Approximate values from a learned model for known or invented materials:

[ML-r²SCAN+rVV10] RbCeCl5 (space group C2/c, #15): mh = 5.6 m_e
[ML-r²SCAN+rVV10] Ba6La3Al2GaS15 (space group C2/c, #15): mh = 3.10 m_e
[ML-r²SCAN+rVV10] BiHfS3Cl (space group Pnma): mh = 1.21 m_e
[ML-r²SCAN+rVV10] Ta3PoI7 (space group P3m1, #156): mh = 5.0 m_e
[ML-r2SCAN] Rb2PdS (space group Cmcm, #63): mh = 1.57 m_e
[ML-r²SCAN+rVV10] KPaTl2Te4AsS2 (space group Fddd, #70): mh = 4.3 m_e
[ML-r2SCAN] Li3VS4 (space group P-421c, #114): mh = 2.11 m_e
[ML-r2SCAN] KCsZrS3 (space group P-4m2, #115): mh = 1.29 m_e
[ML-r²SCAN+rVV10] RbPb2PuBr8 (space group P2/m, #10): mh = 12.1 m_e
[ML-r2SCAN] TaNb6VO20 (space group I-4, #82): mh = 4.4 m_e
[ML-r2SCAN] Cs6TlGaSb4 (space group C2, #5): mh = 2.08 m_e
[ML-r²SCAN+rVV10] NpHTeSe (space group P-1, #2): mh = 2.82 m_e